ML-r²SCAN+rVV10 predicts that amorphous Sn–Sr–O (29.1 at.% Sn, 6.4 at.% Sr and 64.5 at.% O) (remark: a learned potential made the glass) has a material density of 6.13 g/cc. ML-r²SCAN+rVV10 predicts that amorphous Si5Te27Se68 (remark: a learned potential made the glass) has a material density of 4.61 g/cc. ML-r²SCAN+rVV10 predicts that amorphous Nb–Al–Ca–O (21.4 at.% Nb, 6.2 at.% Al, 4.9 at.% Ca and 67.6 at.% O) (remark: a learned potential made the glass) has a material density of 4.12 g/cc. ML-r²SCAN+rVV10 predicts that amorphous Zr–Nb–B–O–N (24.8 at.% Zr, 5.9 at.% Nb, 4.2 at.% B, 54 at.% O and 11.1 at.% N) (remark: a learned potential made the glass) has a material density of 5.19 g/cc. ML-r²SCAN+rVV10 gives amorphous Zn–In–Sn–O (16.7 at.% Zn, 16.7 at.% In, 8.3 at.% Sn and 58.3 at.% O) (remark: a learned potential made the glass) a material density of 6.44 g/cc. ML-r²SCAN+rVV10 predicts that amorphous Ta–Sn–Ga–O (13.4 at.% Ta, 10.1 at.% Sn, 9.1 at.% Ga and 67.4 at.% O) (remark: a learned potential made the glass) has a material density of 6.82 g/cc. ML-r²SCAN+rVV10 gives amorphous Al–La–Ba–B–O (18 at.% Al, 13.9 at.% La, 4.5 at.% Ba, 4.5 at.% B and 59.1 at.% O) (remark: a learned potential made the glass) a material density of 4.62 g/cc. ML-r²SCAN+rVV10 gives amorphous Pt41W31Hf28 oxide (remark: a learned potential made the glass) a material density of 7.31 g/cc.